# Output of a DFT surrogate for real and hypothetical materials (not calculations)

Within ML-r2SCAN+rVV10, LiCuHgGeTe4 (space group I-4) is found to have a vibrational Helmholtz free energy at 200 K of -12 meV per atom. Within ML-r2SCAN meta-GGA, Si2ZnIrO6 (space group Fm-3m) is found to have a vibrational Helmholtz free energy at 200 K of 79 meV per atom. La2TiO5 (space group C2/m, no. 12) was studied in ML-r2SCAN meta-GGA, where its vibrational Helmholtz free energy at 200 K equals 45 meV per atom. SrAsO2Cl (space group P2_1/m, no. 11) was studied in ML-r2SCAN meta-GGA, where its vibrational Helmholtz free energy at 200 K equals 31 meV per atom. NdGa4Bi4B7O24 (space group C2, no. 5) was studied in ML-r2SCAN meta-GGA, where its vibrational Helmholtz free energy at 200 K equals 81 meV per atom. Within ML-r2SCAN meta-GGA, Cs3EuSbO6 (space group R-3) is found to have a vibrational Helmholtz free energy at 200 K of 20 meV per atom. calcium strontium orthosilicate (space group P2_1/c, no. 14) was studied in ML-r2SCAN meta-GGA, where its vibrational Helmholtz free energy at 200 K equals 62 meV per atom. Within ML-r2SCAN meta-GGA, HfMgZr2Sc5In5 (space group P3, no. 143) is found to have a vibrational Helmholtz free energy at 200 K of 1 meV per atom. C4H10I3NOPb (space group P212121) was studied in ML-r2SCAN+rVV10, where its vibrational Helmholtz free energy at 200 K equals 174 meV per atom. Within ML-r2SCAN+rVV10, K3GeTe3 (space group C2/m) is found to have a vibrational Helmholtz free energy at 200 K of -23 meV per atom. Within ML-r2SCAN+U, Co2(HPO3)I2 (space group P-1, no. 2) is found to have a vibrational Helmholtz free energy at 200 K of 64 meV per atom. Within ML-r2SCAN+U, CaAg2VO4 (space group P4_2/mcm, no. 132) is found to have a vibrational Helmholtz free energy at 200 K of 35 meV per atom. Within ML-r2SCAN meta-GGA, Cs2CuF4 (space group Cmce, no. 64) is found to have a vibrational Helmholtz free energy at 200 K of 7 meV per atom. Sr3Ni4B4N3 (space group I4/mmm, no. 139) was studied in ML-r2SCAN meta-GGA, where its vibrational Helmholtz free energy at 200 K equals 55 meV per atom. Within ML-r2SCAN meta-GGA, Sc10Ni3Pd2 (space group P63mc) is found to have a vibrational Helmholtz free energy at 200 K of 3 meV per atom. Within ML-r2SCAN+rVV10, Ra3Ag6As8S8 (space group I41/amd) is found to have a vibrational Helmholtz free energy at 200 K of -6 meV per atom.